Surrogate-model predictions for possibly hypothetical materials

Crystal & Functional & Remark & Young–Dupré contact angle [degrees] \\
\hline
Ru (0001)/Al-terminated 211 MAX-structured Ta2AlC (0001) & ML-r²SCAN+rVV10 & this method failed a lab check & 61 \\
Pd (001)/Sc-terminated aluminium diboride-structured ScB2 (0001) & ML-r²SCAN+rVV10 & this method failed a lab check & 0 \\
Pd (001)/Fe2P-structured Pd2Si (0001) & ML-r²SCAN+rVV10 & this method failed a lab check & 48 \\
Au (001)/rutile-structured RuO2 (100) & ML-r²SCAN+rVV10 & this method failed a lab check & 101 \\
Cu (001)/SiO2 (0001) (quartz type) & ML-r²SCAN+rVV10 & this method failed a lab check & 148 \\
Pt3Sn (111)/scheelite-structured CaWO4 (112) & ML-r²SCAN+rVV10 & this method failed a lab check & 130 \\
CuAu(101) on MoN(10−10) (δ-MoN structure) & ML-r²SCAN+rVV10 & this method failed a lab check & 63 \\
Ca (111)/β-YF3-structured YF3 (111) & ML-r²SCAN+rVV10 & this method failed a lab check & 49 \\
La(001) on Ta3N5(011) (pseudobrookite structure) & ML-r²SCAN+rVV10 & this method failed a lab check & 2 \\
Os (0001)/MnP-structured PtSi (111) & ML-r²SCAN+rVV10 & this method failed a lab check & 90 \\
Nb (110)/spinel-structured ZnGa2O4 (001) & ML-r²SCAN+rVV10 & this method failed a lab check & 99 \\
Pt (001)/rock salt-structured BaO (110) & ML-r²SCAN+rVV10 & this method failed a lab check & 106 \\
Na (110)/Sn-terminated orthorhombic perovskite-structured SrSnO3 (010) & ML-r²SCAN+rVV10 & this method failed a lab check & 0 \\
Na (110)/rock salt-structured KCl (110) & ML-r²SCAN+rVV10 & this method failed a lab check & 93 \\
CuAu(101) on ThO2(111) (fluorite structure) & ML-r²SCAN+rVV10 & this method failed a lab check & 112 \\
Ir (111)/CuAl2-structured Ta2Si (101) & ML-r²SCAN+rVV10 & this method failed a lab check & 33 \\
Zn (0001)/orthorhombic perovskite-structured LaScO3 (010) & ML-r²SCAN+rVV10 & this method failed a lab check & 4 \\
W (110)/V-terminated aluminium diboride-structured VB2 (0001) & ML-r²SCAN+rVV10 & this method failed a lab check & 51 \\
NiAl (110)/scheelite-structured CaWO4 (112) & ML-r²SCAN+rVV10 & this method failed a lab check & 134 \\
Cu3Au (111)/rock salt-structured NaF (110) & ML-r²SCAN+rVV10 & this method failed a lab check & 131 \\
Sb (0001)/thortveitite-structured Sc2Si2O7 (110) & ML-r²SCAN+rVV10 & this method failed a lab check & 94 \\
Pt(001) on Ti2N(110) (anti-rutile structure) & ML-r²SCAN+rVV10 & this method failed a lab check & 14 \\
Ni(111) on OsB2(110) (ruthenium diboride structure) & ML-r²SCAN+rVV10 & this method failed a lab check & 39 \\
Cu (001)/TiAl-terminated antiperovskite-structured Ti3AlC (111) & ML-r²SCAN+rVV10 & this method failed a lab check & 15 \\
Fe (110)/Zr-terminated orthorhombic perovskite-structured CaZrO3 (010) & ML-r²SCAN+rVV10 & this method failed a lab check & 112 \\
Zn (0001)/rock salt-structured TiC (001) & ML-r²SCAN+rVV10 & this method failed a lab check & 0 \\
NiAl (110)/lithium niobate-structured LiNbO3 (11−20) & ML-r²SCAN+rVV10 & this method failed a lab check & 117 \\
Au(111) on TiSi(001) (FeB structure) & ML-r²SCAN+rVV10 & this method failed a lab check & 3 \\
W(110) on GaN(11−20) (wurtzite structure) & ML-r²SCAN+rVV10 & this method failed a lab check & 105 \\
Y (0001)/scheelite-structured SrMoO4 (112) & ML-r²SCAN+rVV10 & this method failed a lab check & 33 \\
Ag (001)/anti-CdI2-structured Nb2C (01−12) & ML-r²SCAN+rVV10 & this method failed a lab check & 11 \\
Pt3Sn(111) on SiC(110) (zinc blende structure) & ML-r²SCAN+rVV10 & this method failed a lab check & 26 \\